Neural-network predictions for real and hypothetical materials

Calculations on a Sr antisite on the Mg site (SrMg) in Mg$_2$Sr$_2$GeSi (space group P4mm) (in the growth that favours it most) with ML-r²SCAN with HSE06 band edges (remark: further charges may be stable) yield an E$_{form}$ at the VBM (q = 0) of 1.03 eV.
With ML-r²SCAN with HSE06 band edges, we obtain for a H interstitial defect ($\mathrm{H_{i}}$) in S$_2$O$_{11}$As$_2$ (space group Pnma) (in the growth that favours it most) (remark: further charges may be stable) an E$_{form}$ at the VBM (q = 0) of 1.63 eV.
With ML-r²SCAN+rVV10 with HSE06 band edges, we obtain for N on the Te site (NTe) in strontium monotelluride (space group P6$_3$mc) (in the growth that favours it most) (remark: further charges may be stable) an E$_{form}$ at the VBM (q = 0) of 2.62 eV.
Calculations on interstitial H in RbZrF5 (space group Cmce) (in the growth that favours it most) with ML-r²SCAN with HSE06 band edges (remark: further charges may be stable) yield an E$_{form}$ at the VBM (q = 0) of 2.91 eV.
Calculations on S on Ta's site in NaTaS5 (space group P21/c) (in the growth that favours it most) with ML-r²SCAN+rVV10 with HSE06 band edges (remark: further charges may be stable) yield an E$_{form}$ at the VBM (q = 0) of 1.49 eV.
With ML-r²SCAN with HSE06 band edges, we obtain for F vacancy in AlGaF6 (space group R-3) (in the growth that favours it most) (remark: further charges may be stable) an E$_{form}$ at the VBM (q = 0) of 2.30 eV.
Calculations on a Bi antisite on the Nb site (BiNb) in strontium bismuth niobium oxide (space group Cmc2$_1$) (in the growth that favours it most) with ML-r²SCAN with HSE06 band edges (remark: further charges may be stable) yield an E$_{form}$ at the VBM (q = 0) of 0.63 eV.
Calculations on O on the Sb site (OSb) in CdSiSbP (space group I2$_1$2$_1$2$_1$) (in the growth that favours it most) with ML-r²SCAN with HSE06 band edges (remark: further charges may be stable) yield an E$_{form}$ at the VBM (q = 0) of 2.78 eV.
Calculations on N on the O site (NO) in Sr$_6$ScAlGd$_6$O$_{18}$ (space group R$\bar{3}$) (in the growth that favours it most) with ML-r²SCAN with HSE06 band edges (remark: further charges may be stable) yield an E$_{form}$ at the VBM (q = 0) of 2.11 eV.
Calculations on a H interstitial defect ($\mathrm{H_{i}}$) in Te$_2$SO$_7$ (space group Pmn2$_1$) (in the growth that favours it most) with ML-r²SCAN+rVV10 with HSE06 band edges (remark: further charges may be stable) yield an E$_{form}$ at the VBM (q = 0) of 1.90 eV.
Calculations on Mg at the Cu position (Mg_Cu) in AgCuAl2Te4 (space group I-4, No. 82) (Δμ at the growth limit of lowest defect ΔHf) with ML-r²SCAN+rVV10 with HSE06 band edges (remark: further charges may be stable) yield an E$_{form}$ at the VBM (q = 0) of 1.78 eV.
Calculations on F on the O site (FO) in dibarium trisilicate (space group P2$_1$/c) (in the growth that favours it most) with ML-r²SCAN with HSE06 band edges (remark: further charges may be stable) yield an E$_{form}$ at the VBM (q = 0) of 2.50 eV.
Calculations on Li on the Sr site (LiSr) in Sr$_4$SiN$_4$ (space group P2$_1$/c) (in the growth that favours it most) with ML-r²SCAN with HSE06 band edges (remark: further charges may be stable) yield an E$_{form}$ at the VBM (q = 0) of 1.93 eV.
With ML-r²SCAN with HSE06 band edges, we obtain for Sc on the Mg site (ScMg) in sodalite-type Mg$_4$P$_6$N$_{12}$S (in the growth that favours it most) (remark: further charges may be stable) an E$_{form}$ at the VBM (q = 0) of 2.48 eV.
Calculations on a native Te interstitial ($\mathrm{Te_{i}}$) in Zn$_2$TeS (space group Cm) (in the growth that favours it most) with ML-r²SCAN+rVV10 with HSE06 band edges (remark: further charges may be stable) yield an E$_{form}$ at the VBM (q = 0) of 2.80 eV.
Calculations on Mg on Zn's site in Cu2ZnGeTe3S (space group Cm) (in the growth that favours it most) with ML-r²SCAN+rVV10 with HSE06 band edges (remark: further charges may be stable) yield an E$_{form}$ at the VBM (q = 0) of 0.30 eV.
With ML-r²SCAN with HSE06 band edges, we obtain for W on the Sb site (WSb) in Ga$_3$Sr$_3$Ge$_2$SbO$_{14}$ (space group P321) (in the growth that favours it most) (remark: further charges may be stable) an E$_{form}$ at the VBM (q = 0) of 1.42 eV.
Calculations on a H interstitial defect ($\mathrm{H_{i}}$) in dirubidium disulfide (space group P$\bar{6}$2m) (in the growth that favours it most) with ML-r²SCAN+rVV10 with HSE06 band edges (remark: further charges may be stable) yield an E$_{form}$ at the VBM (q = 0) of 1.26 eV.
Calculations on a N vacancy (VN) in Li$_8$N$_2$S (space group I4$_1$md) (in the growth that favours it most) with ML-r²SCAN with HSE06 band edges (remark: further charges may be stable) yield an E$_{form}$ at the VBM (q = 0) of 2.13 eV.
Calculations on N on O's site in Ga3O3(PO4) (space group R3m) (in the growth that favours it most) with ML-r²SCAN with HSE06 band edges (remark: further charges may be stable) yield an E$_{form}$ at the VBM (q = 0) of 2.74 eV.
Calculations on Li on the Sr site (LiSr) in orthorhombic inverse perovskite Sr$_3$SiO (in the growth that favours it most) with ML-r²SCAN+rVV10 with HSE06 band edges (remark: further charges may be stable) yield an E$_{form}$ at the VBM (q = 0) of 0.98 eV.
Calculations on In vacancy in AuCuInGaTe4 (space group I-4) (in the growth that favours it most) with ML-r²SCAN+rVV10 with HSE06 band edges (remark: further charges may be stable) yield an E$_{form}$ at the VBM (q = 0) of 1.69 eV.
With ML-r²SCAN+rVV10 with HSE06 band edges, we obtain for a Ba vacancy (VBa) in ZnBaS$_2$ (space group Cm) (in the growth that favours it most) (remark: further charges may be stable) an E$_{form}$ at the VBM (q = 0) of 2.20 eV.
With ML-r²SCAN+rVV10 with HSE06 band edges, we obtain for N on Te's site in MoTe2 (space group P63/mmc) (in the growth that favours it most) (remark: further charges may be stable) an E$_{form}$ at the VBM (q = 0) of 1.61 eV.
With ML-r²SCAN with HSE06 band edges, we obtain for N on the C site (NC) in Al$_4$C$_2$TeS (space group I$\bar{4}$) (in the growth that favours it most) (remark: further charges may be stable) an E$_{form}$ at the VBM (q = 0) of 1.12 eV.
Calculations on I on O's site in Sn2(SO4)3 (space group P-1) (in the growth that favours it most) with ML-r²SCAN+rVV10 with HSE06 band edges (remark: further charges may be stable) yield an E$_{form}$ at the VBM (q = 0) of 3.01 eV.
Calculations on Ga on Pt's site in Ga4PtO8 (space group C2/m) (in the growth that favours it most) with ML-r²SCAN with HSE06 band edges (remark: further charges may be stable) yield an E$_{form}$ at the VBM (q = 0) of 1.21 eV.
With ML-r²SCAN+rVV10 with HSE06 band edges, we obtain for Al on the Mg site (AlMg) in ZnMgTe$_2$ (space group P$\bar{4}$m2) (in the growth that favours it most) (remark: further charges may be stable) an E$_{form}$ at the VBM (q = 0) of 1.24 eV.
With ML-r²SCAN+rVV10 with HSE06 band edges, we obtain for Hf on the Zn site (HfZn) in ZnCd$_2$Se$_2$S (space group Cmc2$_1$) (in the growth that favours it most) (remark: further charges may be stable) an E$_{form}$ at the VBM (q = 0) of 2.40 eV.
With ML-r²SCAN+rVV10 with HSE06 band edges, we obtain for Eu on Zn's site in Zn4S3Se (space group P-43m) (in the growth that favours it most) (remark: further charges may be stable) an E$_{form}$ at the VBM (q = 0) of 1.84 eV.
With ML-r²SCAN with HSE06 band edges, we obtain for La on the Sr site (LaSr) in SnCaSr (space group Pnma) (in the growth that favours it most) (remark: further charges may be stable) an E$_{form}$ at the VBM (q = 0) of 0.32 eV.
With ML-r²SCAN with HSE06 band edges, we obtain for Si on the B site (SiB) in YBO$_2$Se (space group Cmc2$_1$) (in the growth that favours it most) (remark: further charges may be stable) an E$_{form}$ at the VBM (q = 0) of 2.61 eV.